# Values estimated by a neural network for real and hypothetical materials (not first-principles results)

Li₃Ca₂Ni₃N₃ (space group P6̄2m) by ML-r²SCAN => avg. Im ε_inter for λ from 800 to 2500 nm 7.4
Cd₂OSe (space group Cmc2₁), evaluated at temperature T = 300 K by ML-r²SCAN => coherences' conductivity κ_C as a percentage of total lattice thermal conductivity 8.6